According to ML-r²SCAN, tantalum vanadium carbide (TaV5C3) in C2/m has an avg. Im ε_inter for λ from 800 to 2500 nm of 36.

According to ML-r²SCAN, the Ce-Rh-Ga compound CeRhGa5 in P4/mmm has an avg. Im ε_inter for λ from 800 to 2500 nm of 37.

At the ML-r²SCAN level, the Hf-Zr-Co-Zn compound HfZrCo2Zn in Imm2 shows an avg. Im ε_inter for λ from 800 to 2500 nm of 40.

According to ML-r²SCAN, Ni2AuGa2 in P4/mbm has an avg. Im ε_inter for λ from 800 to 2500 nm of 22.

According to ML-r²SCAN, the Y-Sc-Ga compound YScGa in P4/nmm has an avg. Im ε_inter for λ from 800 to 2500 nm of 28.

According to ML-r²SCAN, Ca4O3Ag in Pmm2 has an avg. Im ε_inter for λ from 800 to 2500 nm of 6.

According to ML-r²SCAN, MgRhAuGa in F-43m has an avg. Im ε_inter for λ from 800 to 2500 nm of 15.

At the ML-r²SCAN level, Y5Mg4Zn6Ni5 in P-6m2 shows an avg. Im ε_inter for λ from 800 to 2500 nm of 47.